Surrogate-model predictions

ML-predicted HSE run on diamond-cubic Ge (Fd-3m), Bi on Ge's site next to interstitial Co finished: E_b for (Bi_Ge–Coᵢ)⁰ formed from Bi_Ge⁺¹ + Coᵢ⁺¹ + 2 e⁻ (energy cost of separating the pair) = -0.09 eV
estimated HSE run on low quartz (silica), Cu_Si-Te_O associate finished: E_b for (Cu_Si–Te_O)⁺² formed from Cu_Si⁰ + Te_O⁺² (energy cost of separating the pair) = 6.88 eV
surrogate HSE run on α-aluminum oxide (R-3c, no. 167), B_Al-Fe_Al associate finished: E_b for Fermi level at the conduction band minimum (energy cost of separating the pair) = -0.14 eV
ML-HSE run on 4H-silicon carbide, Mg_Si-Ru_C associate finished: E_b for neutral defects (energy cost of separating the pair) = 4.95 eV
surrogate HSE run on HfZrO4 (Pc), Ba on Hf's site next to Ca on Hf's site, an ordered alloy (remark: shallow levels aren't counted) finished: (0/−2) transition level above the valence band = 1.4 eV
surrogate HSE run on monoclinic zirconium dioxide (P2₁/c, no. 14), Mg_Zr-Mn_Zr associate (remark: shallow levels aren't counted) finished: (−2/−3) triple acceptor level above the valence band = 2.37 eV
estimated HSE run on IGZO (P2/m, no. 10), Zn_In-V_Zn associate, an ordered alloy (remark: shallow levels aren't counted) finished: (0/−2) transition level above the valence band = 1.58 eV
ML-HSE run on monoclinic hafnia (P2₁/c, no. 14), Mo_Hf-Sc_Hf associate (remark: shallow levels aren't counted) finished: (0/−1) acceptor level above the valence band = 3.48 eV
surrogate HSE run on wurtzite zinc oxide (P6₃mc, no. 186), Ga_Zn-Ti_Zn associate finished: E_b for neutral defects (energy cost of separating the pair) = -0.51 eV
ML-estimated HSE run on wurtzite gallium nitride (P6₃mc, no. 186), Ba_Ga-Fᵢ associate finished: E_b for (Ba_Ga–Fᵢ)⁻² formed from Ba_Ga⁻¹ + Fᵢ⁻¹ (energy cost of separating the pair) = 0.39 eV
surrogate HSE run on BN (F-43m), Si on B's site next to interstitial Co finished: E_b for neutral defects (energy cost of separating the pair) = 2.41 eV
surrogate r²SCAN run on silicon (Fd-3m, no. 227), diffusion of interstitial zirconium, diamond-cubic, 1+ charge state finished: migration barrier = 2.33 eV
ML-predicted HSE run on anatase titanium dioxide, In_Ti-Sc_Ti associate (remark: shallow levels aren't counted) finished: (+1/0) donor level above the valence band = 0.69 eV
ML-predicted r²SCAN run on aluminum nitride (P6₃mc, no. 186), diffusion of interstitial chromium, wurtzite, 2+ charge state finished: migration barrier = 2.43 eV
surrogate HSE run on β-silicon nitride, I_N-Si_N associate finished: E_b for (I_N–Si_N)⁻³ formed from I_N⁻² + Si_N⁻¹ (energy cost of separating the pair) = 0.21 eV
ML-HSE run on cubic Sc2O3 (Ia-3), Hf on Sc's site next to interstitial C finished: E_b for neutral defects (energy cost of separating the pair) = 1.99 eV
ML-predicted HSE run on cubic indium phosphide (F-43m, no. 216), F_P-V_In associate finished: E_b for (F_P–V_In)⁺¹ formed from F_P⁺² + V_In⁻¹ (energy cost of separating the pair) = 2.17 eV
surrogate HSE run on alpha-quartz germania, Hf_Ge-Zn_Ge associate (remark: shallow levels aren't counted) finished: (+1/0) donor level above the valence band = 0.66 eV
ML-r²SCAN run on indium(III) oxide (Ia-3, no. 206), diffusion of interstitial gallium, bixbyite, 1+ charge state finished: migration barrier = 1.25 eV
surrogate HSE run on magnesium oxide (Fm-3m, no. 225), B_Mg-Crᵢ associate (remark: shallow levels aren't counted) finished: (+2/+1) double donor level above the valence band = 3.74 eV
ML-estimated HSE run on Cu2O (Pn-3m), Zn on Cu's site next to interstitial Li finished: E_b for Fermi level in the middle of the gap (energy cost of separating the pair) = -0.34 eV
ML-estimated HSE run on 2H-MoS2 (P63/mmc), Cl on S's site next to Hf on Mo's site (remark: shallow levels aren't counted) finished: (0/−1) acceptor level above the valence band = 0.16 eV
ML-predicted HSE run on cubic diamond (carbon), Bi_C-Pd_C associate (remark: shallow levels aren't counted) finished: (−1/−2) double acceptor level above the valence band = 5.27 eV
surrogate HSE run on ZB gallium arsenide, Ag_Ga-Si_Ga associate (remark: shallow levels aren't counted) finished: (0/−1) acceptor level above the valence band = 0.34 eV